Estimates, from a fitted model

# ML-estimated fundamental band gap [eV]; ML-estimated Young's modulus [GPa]; ML-estimated hardness H [GPa]; ML-estimated shear modulus G [GPa]; ML-estimated heat of formation [eV/atom]
BaO6Se2Zn (P21/c) is 4.65 48.6 2.92 18.7 -1.73
SrS0.25Se0.75 is 3.82 75 1.87 31.0 -2.37
Tb4AlBiS9 is 1.99 82 3.52 32.2 -1.81
BaAl2Se4 is 4.19 46.4 2.05 18.7 -1.56
Zn0.87Na0.13O is 3.18 98 4.64 37.3 -1.81
Cd0.48Ga0.8Sb0.52Se0.2 is 0.68 61 2.56 24.0 -0.24
Mg0.08Zn0.92O is 3.42 116 5.01 43.6 -1.89
Zn3Dy2Se6 is 2.09 67 2.35 25.9 -1.40
SnCa2Se2.9S0.1 is 1.75 69 2.08 28.0 -1.59
Zn2SiSe4 is 2.96 65 3.11 25.2 -0.76
RbAs0.5V0.5O3 is 3.11 38.7 2.35 15.1 -2.11
Rb4BiAs3Se7 is 1.08 25.4 0.96 9.9 -0.71
K2CoAs4H12C2O14 is 3.49 31.5 1.57 12.5 -1.12
Cs0.2Rb0.8Cl is 8.07 20.2 0.155 7.8 -2.25
CsTbSe2 is 2.93 57 1.64 22.9 -1.99
AgBiSeTe0.4S0.6 is 0.43 44.9 0.67 17.5 -0.27
K0.08Li0.92GeSe2 is 1.97 44.0 2.13 17.5 -0.78
NiC2(ClO)2 is 3.06 28.2 2.37 11.4 -0.82
Ga1.53Sb0.47Te0.3 is 0.60 60 2.23 23.7 -0.18
Sr3Ta5NO14 is 3.02 221 9.8 87 -3.12
NaTi2AsS10 is 1.65 34.2 1.83 13.5 -0.82
BaMnH9 (P63/mmc, No. 194) is 2.60 47.4 2.12 19.2 -0.18
Na0.1Li0.9YbW2O8 is 4.12 140 6.9 54 -2.74
CuGa0.6In0.4Te2 (I-42d, No. 122) is 1.15 59 2.25 22.9 -0.35
Sr2Ni(AlO3)2 is 3.90 132 7.8 50 -2.99
Na2Zn(PbSe3)2 is 1.47 28.5 0.99 11.0 -0.64
KCd4Ga5S12 is 2.94 49.7 2.61 18.7 -0.93
Zn(CO)2 is 3.90 65 4.41 24.5 -0.88
K0.8Cs1.2PtBr4 is 1.92 15.3 0.65 6.1 -1.39
Cr0.8Tm0.2AgSe2 is 0.56 61 1.51 23.8 -0.67
NbO0.89F0.15N0.85 is 1.71 288 13.9 113 -2.01
B3Cd0.15FMg4.85O9 is 5.64 158 8.2 62 -3.01